Estimates, from a fitted model

Columns: ML-estimated rigidity modulus [GPa]; ML-estimated volume modulus [GPa]
Ga3K4O17Sm3Zn6, 43.7 98
Hf3GeC2 (space group P63/mmc), 126 201
Be3CdMn4O12Si3, 61 145
N8Sr5, 31.8 64
N2P2Y (space group P4/mbm, #127), 71 116
LiErHgTe3, 15.3 33.5
CuGeSe3, 16.1 33.2
CoO10Si4Sr, 35.9 90